# Approximate values from a learned model (not calculations)

ML-HSE06 + SOC run on Si0.0625Ge0.84375Sn0.09375/Si0.3125Ge0.6875 on Si(110) (remark: this method failed a lab check) finished: valence band offset (Si0.0625Ge0.84375Sn0.09375 relative to Si0.3125Ge0.6875) = 0.49 eV
ML-HSE06 + SOC run on Si0.625Ge0.3125Sn0.0625/Si0.125Ge0.75Sn0.125 heterojunction on a (001) Si substrate (remark: this method failed a lab check) finished: valence band offset (Si0.625Ge0.3125Sn0.0625 relative to Si0.125Ge0.75Sn0.125) = -0.63 eV
ML-HSE06 + SOC run on GaSb0.5As0.5/In0.5625Al0.4375As0.9375P0.0625 heterojunction on a (110) ZnTe substrate (remark: this method failed a lab check) finished: valence band offset (GaAs0.5Sb0.5 relative to In0.5625Al0.4375As0.9375P0.0625) = 0.59 eV
ML-HSE06 + SOC run on In0.25Al0.25Ga0.5As/GaAs0.5625P0.4375 on GaAs(001) (remark: this method failed a lab check) finished: valence band offset (In0.25Al0.25Ga0.5As relative to GaAs0.5625P0.4375) = 0.09 eV
ML-HSE06 + SOC run on In0.1875Al0.75Ga0.0625As0.1875P0.8125/Ge0.03125Si0.96875 heterojunction on a (110) GaAs substrate (remark: this method failed a lab check) finished: valence band offset (In0.1875Al0.75Ga0.0625As0.1875P0.8125 relative to Si0.96875Ge0.03125) = -0.64 eV
ML-HSE06 + SOC run on Ga0.625Al0.375Sb/Al0.875Ga0.125P0.0625Sb0.9375 heterojunction on a (001) GaSb substrate (remark: this method failed a lab check) finished: valence band offset (Al0.375Ga0.625Sb relative to Al0.875Ga0.125P0.0625Sb0.9375) = 0.27 eV
ML-HSE06 + SOC run on InP/In0.375Al0.625As0.25Sb0.75 on InP(001) (remark: this method failed a lab check) finished: valence band offset (InP relative to In0.375Al0.625As0.25Sb0.75) = -0.99 eV
ML-HSE06 + SOC run on AlP/Ga0.1875Al0.8125As heterojunction on a (001) AlAs0.1875P0.8125 substrate (remark: this method failed a lab check) finished: valence band offset (AlP relative to Al0.8125Ga0.1875As) = -0.76 eV
ML-HSE06 + SOC run on InP/GaSb0.75As0.25 heterojunction on a (001) AlAs0.75Sb0.25 substrate (remark: this method failed a lab check) finished: valence band offset (InP relative to GaAs0.25Sb0.75) = -1.11 eV
ML-HSE06 + SOC run on Al0.125Ga0.875As/Hg0.5625Mg0.4375S on InP(001) (remark: this method failed a lab check) finished: valence band offset (Al0.125Ga0.875As relative to Hg0.5625Mg0.4375S) = 1.23 eV
ML-HSE06 + SOC run on In0.4375Al0.5625As0.75Sb0.25/GaSb heterojunction on a (001) GaSb substrate (remark: this method failed a lab check) finished: valence band offset (In0.4375Al0.5625As0.75Sb0.25 relative to GaSb) = -0.56 eV
ML-HSE06 + SOC run on AlAs0.8125P0.1875/In0.875Ga0.125As0.3125P0.6875 on AlSb(001) (remark: this method failed a lab check) finished: valence band offset (AlAs0.8125P0.1875 relative to In0.875Ga0.125As0.3125P0.6875) = -0.09 eV
ML-HSE06 + SOC run on AlSb0.625As0.375/Ga0.3125Al0.6875Sb heterojunction on a (001) GaAs substrate (remark: this method failed a lab check) finished: valence band offset (AlAs0.375Sb0.625 relative to Al0.6875Ga0.3125Sb) = -0.50 eV
ML-HSE06 + SOC run on InN/Ga0.5In0.5N heterojunction on a (10−10) Al0.1875Ga0.8125N substrate (remark: this method failed a lab check) finished: valence band offset (InN relative to In0.5Ga0.5N) = 0.37 eV
ML-HSE06 + SOC run on Ge0.21875Si0.78125/Ge0.8125Si0.1875 heterojunction on a (001) Ge substrate (remark: this method failed a lab check) finished: valence band offset (Si0.78125Ge0.21875 relative to Si0.1875Ge0.8125) = -0.30 eV
ML-HSE06 + SOC run on GaSb0.9375As0.0625/In0.5Ga0.5As0.9375P0.0625 heterojunction on a (110) InP substrate (remark: this method failed a lab check) finished: valence band offset (GaAs0.0625Sb0.9375 relative to In0.5Ga0.5As0.9375P0.0625) = 0.86 eV